Machine-learning estimates, not calculations

Within surrogate HSE06, the Cu_Hf-Cr_i pair in monoclinic HfO2 is found to have a binding energy for all-neutral constituents of 6.61 eV.

A single H interstitial paired with the Cu interstitial at nearest-neighbour distance in θ-Al2O3 (space group C2/m) was studied in ML-predicted HSE06, where its binding energy when E_F lies at the conduction band's bottom equals 0 eV.

O at a site normally held by N immediately neighbouring As on the Ga sublattice in wurtzite GaN was studied in ML-estimated HSE06, where its binding energy for all-neutral constituents equals 0.88 eV.